AlGa2P3 (space group F-43m), (110) surface, from the bulk band edges; ML-HSE06; ionization potential: 5.9 eV
Hf4MgC2Ga (space group No. 187); ML-r2SCAN; shear modulus of elasticity: 82 GPa
Ru host with Ti solute at T = 450 K; ML-r2SCAN; ΔG_seg (bulk → GB): -0.3 eV
Bi2Ge3S6 (space group No. 6); an ML model of an optimally tuned hybrid with spin-orbit coupling; estimated band gap: 0.8 eV
InTi2Zr2Se (space group No. 107); ML-r2SCAN; bulk modulus B: 110 GPa
MgIn2Ge3Te2 (space group C2); an ML model of an optimally tuned hybrid with spin-orbit coupling; estimated band gap: 0.8 eV
Ni2Mg3Li5As5O20 (space group No. 62); ML-r2SCAN; average electron effective mass: 0.5 m0
HfLuN2 (space group No. 51); ML-r2SCAN; bulk modulus B: 230 GPa
Al3La on amorphous HfSiO4; ML-r2SCAN (remark: a learned potential made the glass; this method failed a lab check); gate electrode EWF: 3.7 eV
BeCd2Se3(100) slab (space group No. 36); ML-r2SCAN; γ_surf: 0.3 J m-2
Sn5Ni5K10Se12S8 (space group No. 81), K–Ni exchange defect, charge: 0; ML-r²SCAN+rVV10; antisite pair formation energy (nearby sites): 1.9 eV
MoPt2Si3 on 6H-SiC(0001); ML-r²SCAN with HSE06 band edges (remark: this method failed a lab check); electron barrier height: 1.4 eV
In0.9375Al0.0625As/In0.375Al0.625As0.6875Sb0.3125 on InP(110); ML-HSE06 + SOC (remark: this method failed a lab check); conduction band lineup (In0.375Al0.625As0.6875Sb0.3125 measured from In0.9375Al0.0625As): 0.8 eV
ordered PtGe0.75Si0.25(111) slab (space group No. 6); ML-r2SCAN; γ_surf: 1.3 J m-2
Hg2RbCl5 (space group No. 2); ML-r²SCAN+rVV10; static dielectric constant ε0: 11
LaSn4Se5 (space group No. 139); ML-r²SCAN+rVV10; ωp: 2.4 eV